Surrogate-model predictions

When the trigonal Co2AlSi2 (0001)/cubic InSb (100) interface is calculated with ML-r2SCAN+rVV10 (remark: this method failed a lab check: work of separation), the work of separation is 1.07 J/m².
We ran ML-r2SCAN+rVV10 on P42/mnm MoO2(100) on Fm-3m Ca(100) and found that its work of separation is 2.73 J/m².